Estimates from a network trained on simulations for possibly hypothetical materials (not simulated directly).

Within ML-r²SCAN+rVV10 with HSE06 band edges, a cubic TaN (100)/FeSe2 (010) Schottky contact (remark: this method failed a lab check) is found to have an electron barrier height of 1.33 eV.
Within ML-HSE06 with spin-orbit coupling where it matters, averaged at 300 K, over all directions, Cu2BeSnTe4 in I-4 is found to have a HSE06 mean hole effective mass mh* of 0.37 mₑ.
Within ML-r2SCAN, ScCoNiCr2 in I-4m2 is found to have a predicted band-gap energy of 0.00 eV.
Within ML-LDA, the (10-10) surface of Sc2InC in P63/mmc is found to have a WF of 3.56 eV.
SrZr0.25Ti0.75O3/KNbO3 on La0.5Bi0.5InO3(001) was studied in an ML model of a dielectric-dependent hybrid + spin-orbit coupling (remark: this method failed a lab check), where its CBO (second layer − the first layer) equals -0.70 eV.
Y2ScIrPt3P2 in Amm2 was studied in ML-r2SCAN, where its shear modulus G equals 66 GPa.
Within ML-RPBE, the (100) surface of InCuC2 in Amm2 is found to have a RPBE adsorption energy of C of 4.09 eV.
the Si (100)/YNi interface, with Be segregated at the interface was studied in ML-r²SCAN with HSE06 band edges (remark: this method failed a lab check), where its electron barrier height equals 0.31 eV.
Within ML-r2SCAN, the (111) facet of Al2CuGa in P4/mmm is found to have a WF of 4.25 eV.
Within ML-r2SCAN, MgNiAs4O12 in P1 is found to have an optical permittivity ε_opt of 3.52.
Within ML-r²SCAN with HSE06 band edges, a Li substitutional on Zn in CuZn2GaS4 in I-42m (in the growth that favours it most) (remark: further charges may be stable) is found to have an energy of defect formation with the Fermi level at the gap centre of -0.15 eV.
Within ML-r²SCAN+rVV10, MgHg8Zn3S12 in Fmm2 is found to have a mean κ_lat at 300 K with no phonon–isotope scattering (r2SCAN phonon BTE) of 0.49 W/(m K).
Li on Cd's site in CdBe2Se3 in Fdd2 was studied in ML-r²SCAN with HSE06 band edges (remark: further charges may be stable), where its (0/1-) thermodynamic transition level above the valence band edge equals 0.29 eV.
Within ML-r2SCAN, crystalline Nb3TiN4 on a HfO2 substrate, interfacial oxygen 4.5 nm⁻² (remark: a learned potential made the glass) is found to have an unrelaxed Wad of 4.40 J m⁻².
Within ML-HSE06 + spin-orbit coupling, In0.1875Al0.125Ga0.6875As0.375P0.625/In0.625Ga0.375As0.5625P0.4375, pseudomorphic on GaAs(001) (remark: this method failed a lab check) is found to have a VBO (first layer − the second layer) of -0.28 eV.
Within ML-r2SCAN, Cu8In7AlSe8S8 in C2 is found to have a shear modulus G of 25.8 GPa.
amorphous Y44Zn31La21Hf4 oxide was studied in ML-r²SCAN+rVV10 (remark: a learned potential made the glass), where its density ρ equals 5.77 g/cc.
Within ML-r²SCAN+D4, the (110) facet of ErS2 in F-43m is found to have a WF of 4.61 eV.
V3Fe4Ga in R-3m was studied in ML-r2SCAN, where its unscreened plasma frequency equals 3.01 eV.
ScPtCu in Pnma was studied in ML-r2SCAN, where its electrical resistivity at 300 K equals 20.3 μΩ cm.
Within ML-r²SCAN+rVV10 with HSE06 band edges, Hf (0001)/SiO2 (110) (rutile structure) is found to have an electron barrier height of 3.30 eV.
Within ML-r2SCAN, amorphous Sc52P31Co8Y9 (remark: a learned potential made the glass; the modulus is about 15% above a fully relaxed glass's) is found to have an E-modulus of 92 GPa.
Within ML-r²SCAN+rVV10, amorphous tantalum barium zirconium oxynitride (Ta0.63Ba0.22Zr0.15O1.299N0.531) (remark: a learned potential made the glass) is found to have an energy of formation ΔEf of -2.68 eV atom⁻¹.
Within ML-r2SCAN, As and Ga on each other's sites in Ga4AsN3 in P-43m (charge: 0) is found to have an energy required to interchange two atoms on nearby lattice sites of 4.45 eV.
Within ML-r²SCAN on a learned potential's paths, O vacancy hopping in Sr2PdZrO6 in P21/c (ion charge: -2, path: the easiest) is found to have an activation barrier for hopping of 1.02 eV.
Within ML-HSE06, the (112) facet of Sr2SiO4 in P21/c (from the bulk band edges) is found to have an E_vac − E_VBM of 6.37 eV.
Within ML-r²SCAN+rVV10, the (110) facet of C12H12CdO6 in C2/c is found to have an E_vac − E_VBM of 5.88 eV.
Ba0.5Pb0.5Hf0.25Sn0.75O3/KTaO3, pseudomorphic on GdScO3(001) was studied in an ML model of a dielectric-dependent hybrid + spin-orbit coupling (remark: this method failed a lab check), where its VBO (first layer − the second layer) equals 0.45 eV.
Ge0.75Si0.25/Ge0.125Si0.875, pseudomorphic on Si0.75Ge0.25(001) was studied in ML-HSE06 + spin-orbit coupling (remark: this method failed a lab check), where its CBO (second layer − the first layer) equals -0.33 eV.
Within ML-r²SCAN+rVV10 with HSE06 band edges, K (110)/CdF2 (110) (fluorite type) is found to have an electron barrier height of -0.23 eV.
Within ML-r²SCAN+rVV10 with HSE06 band edges, V (110)/ZnGa2O4 (001) (spinel type) is found to have an electron barrier height of 0.28 eV.
Within ML-r²SCAN+rVV10, monolayer Bi2Te3 on TaSe2 is found to have a work per unit area to rigidly separate the interface of 0.27 J m⁻².